Estimated by a model fitted to DFT

- zinc-blende InP (F-43m), Zn on In's site next to interstitial Ni: surrogate HSE06 binding energy (positive if they attract) (Zn_In(-1) + Ni_i(+1) → Zn_In–Ni_i(0)) 0.61 eV
- monoclinic zirconium oxide, defect pair of a manganese interstitial defect and a hafnium atom occupying a zirconium lattice site (Mn(i)–Hf(Zr)): estimated HSE06 binding energy (positive if they attract) (Hf_Zr(0) + Mn_i(+2) → Hf_Zr–Mn_i(+2)) 0.05 eV
- alpha-Al2O3 (R-3c), Sn on Al's site next to interstitial Mn: surrogate HSE06 binding energy (positive if they attract) (between neutral defects) 1.34 eV
- 4H-SiC (P63mc), B on Si's site next to interstitial Ni: estimated HSE06 binding energy (positive if they attract) (between neutral defects) 2.33 eV
- B1 magnesia, defect pair of a beryllium interstitial defect and an indium atom occupying a magnesium lattice site (Be(i)–In(Mg)): surrogate HSE06 binding energy (positive if they attract) (Fermi level at mid-gap) -0.99 eV
- bixbyite indium sesquioxide (Ia-3), defect pair of a cobalt interstitial defect and a tin atom occupying an indium lattice site (Co(i)–Sn(In)): ML-estimated HSE06 binding energy (positive if they attract) (Fermi level at mid-gap) -0.85 eV
- ZrSiO4 (I41/amd), P on Si's site next to Ta on Zr's site: surrogate HSE06 binding energy (positive if they attract) (P_Si(+1) + Ta_Zr(+1) → P_Si–Ta_Zr(+2)) -0.24 eV
- zincblende zinc telluride, defect pair of a fluorine interstitial defect and a beryllium atom occupying a zinc lattice site (F(i)–Be(Zn)): ML-estimated HSE06 binding energy (positive if they attract) (Be_Zn(0) + F_i(+1) → Be_Zn–F_i(+1)) 0.25 eV